Estimated by a model fitted to DFT

estimated r²SCAN+rVV10 gives CoAl(100)/Li₃NbO₄(100) (remark: this method failed a lab check: work of separation) a work of separation (WoS) of 1.8 J/m^2.

estimated r²SCAN+rVV10 predicts that Ta₂Si(101)/Sr(101̄1) has a work of separation (WoS) of 1.9 J/m^2.

estimated r²SCAN+rVV10 gives P63/mmc Ru(0001) on R-3m KBiS2(11-20) (remark: this method failed a lab check: work of separation) a work of separation (WoS) of 1.9 J/m^2.

estimated r²SCAN+rVV10 predicts that Pm-3m FeRh(110) on P3121 BaZnO2(01-12) (remark: this method failed a lab check: work of separation) has a work of separation (WoS) of 1.7 J/m^2.

estimated r²SCAN+rVV10 gives AlB₂(0001)/CaTi₂O₄(010) a work of separation (WoS) of 2.6 J/m^2.

estimated r²SCAN+rVV10 gives ScPd₃(100)/FeNi(101) a work of separation (WoS) of 3.6 J/m^2.

estimated r²SCAN+rVV10 predicts that Ti₃AlC(100)/BiOI(001) (remark: this method failed a lab check: work of separation) has a work of separation (WoS) of 0.9 J/m^2.

estimated r²SCAN+rVV10 predicts that FeAl₃Si₂(001)/Pa(110) has a work of separation (WoS) of 3.2 J/m^2.

estimated r²SCAN+rVV10 gives BaO(100)/SiSe₂(110) a work of separation (WoS) of 0.3 J/m^2.

estimated r²SCAN+rVV10 predicts that rhombohedral Al₂O₃(0001)/LaSF(001) has a work of separation (WoS) of 1.1 J/m^2.

estimated r²SCAN+rVV10 gives the C-terminated W₂C(110)/Ni(001) interface (remark: this method has passed no lab check, and failed one on pairs that react) an interfacial cleavage energy of 3.8 J/m^2.

estimated r²SCAN+rVV10 predicts that P63/mmc Tc(10-11) on P6/mmm VB2(10-11) has a work of separation (WoS) of 4.6 J/m^2.